Learned estimates of DFT results for materials that may not exist (not simulated directly):

- TiPd₃Au₂ (I4/mmm): ML-r2SCAN optical reflectivity R at 650 nm 63.4 %
- Zr₁₂Al₂ZnN₅ (P6̄): ML-r2SCAN optical reflectivity R at 650 nm 50.4 %
- Ag₄BiP₁₀ (R3m): ML-r2SCAN optical reflectivity R at 650 nm 35.9 %
- Cu₂SnF₆ (P4₂/mnm): ML-r2SCAN optical reflectivity R at 650 nm 11.6 %
- V₆NiIr₅ (P2/m): ML-r2SCAN optical reflectivity R at 650 nm 61.7 %
- Cu₃Te₂ (Cmme): ML-r2SCAN optical reflectivity R at 650 nm 21.0 %
- La₂Ir₃PtGe₄ (P4̄m2): ML-r2SCAN optical reflectivity R at 650 nm 53.3 %
- Sr₂LaAg₃Bi₄ (P4̄m2): ML-r2SCAN+rVV10 optical reflectivity R at 650 nm 42.8 %